Estimated by a model fitted to DFT

At the ML-predicted r2SCAN+rVV10 level, a MnPt(110)/CoGe$_2$(201) stack shows a work of separation of 3 J/m².
At the ML-predicted r2SCAN+rVV10 level, a K$_2$PtS$_2$(001)/NaHF$_2$(01$\bar{1}$2) stack shows a work of separation of 0.2 J/m².
At the ML-predicted r2SCAN+rVV10 level, an InTe(111)/PdAs$_2$(111) stack shows a work of separation of 1.5 J/m².
According to ML-predicted r2SCAN+rVV10, a ZnSnSb$_2$(101)/t-HfO$_2$(101) stack has a work of separation of 0.6 J/m².
At the ML-predicted r2SCAN+rVV10 level, Pm-3m ScPd3(100) on Fm-3m Rb2Se(111) (remark: this method failed a lab check: work of separation) shows a work of separation of 0.8 J/m².
According to ML-predicted r2SCAN+rVV10, a Ta$_5$Si$_3$(110)/Sr$_2$SnS$_4$(010) stack (remark: this method failed a lab check: work of separation) has a work of separation of 2.1 J/m².
According to ML-predicted r2SCAN+rVV10, Im-3m Na(110) on Pnma SrSnO3(001) (remark: this method failed a lab check: work of separation) has a work of separation of 1.4 J/m².
At the ML-predicted r2SCAN+rVV10 level, the Sc(0001)/Ta-terminated 211 MAX-structured Ta$_2$AlC(0001) interface (remark: this method has passed no lab check, and failed one on pairs that react) shows a work of separation of 3.8 J/m².
According to ML-predicted r2SCAN+rVV10, Pm-3m Ca3PN(110) on I4/mcm TlInTe2(110) has a work of separation of 0.9 J/m².
At the ML-predicted r2SCAN+rVV10 level, a Cs$_2$S(100)/ZnGa$_2$S$_4$(100) stack shows a work of separation of 0.4 J/m².
According to ML-predicted r2SCAN+rVV10, the Ta(110)/M′-fergusonite-structured YTaO$_4$($\bar{1}$11) interface (remark: this method failed a lab check: a work of adhesion's change between two substrates) has a work of separation of 2 J/m².
At the ML-predicted r2SCAN+rVV10 level, a Tl(0001)/Mg$_2$SiO$_4$(100) stack (remark: this method failed a lab check: work of separation) shows a work of separation of 0.6 J/m².